Estimates for ideal, clean interfaces

| Crystal | Theory | Remark | Ideal work of separation [J/m²] |
|---|---|---|---|
| nickel nitride (11-21)/Li2PdO2(001) interface | surrogate r2SCAN+rVV10 | this method failed a lab check: work of separation | 0.99 |
| niobium(110)/cobalt disilicide (110) interface | surrogate r2SCAN+rVV10 | - | 4.5 |
| strontium hafnate (010)/aluminum niobate (001) interface | surrogate r2SCAN+rVV10 | - | 1.48 |
| CuZn(110) on an Al-terminated aluminum diboride (0001) substrate | surrogate r2SCAN+rVV10 | this method has passed no lab check, and failed one on pairs that react | 2.58 |
| Im-3m V(100) on R-3m HgIn(10-14) | surrogate r2SCAN+rVV10 | - | 2.7 |
| Ru2Si(100)/niobium-tin(110) interface | surrogate r2SCAN+rVV10 | - | 5.86 |
| CuAu(101) on Ta2O5(110) (B-type pentoxide structure) | surrogate r2SCAN+rVV10 | this method failed a lab check: a work of adhesion's change between two substrates | 0.85 |
| P-3m1 HfTe2(0001) on Fd-3m Ge(110) | surrogate r2SCAN+rVV10 | this method failed a lab check: work of separation | 0.33 |
| calcium(111) on an Y-terminated yttrium diboride (0001) substrate | surrogate r2SCAN+rVV10 | this method has passed no lab check, and failed one on pairs that react | 1.34 |
| CoPt(001)/rhodium(III) sulfide (100) interface | surrogate r2SCAN+rVV10 | this method failed a lab check: work of separation | 2.74 |
| TaMoN(001)/Y2BiO2(001) interface | surrogate r2SCAN+rVV10 | - | 1.74 |
| α-W(100)/iron(100) interface | surrogate r2SCAN+rVV10 | - | 4.63 |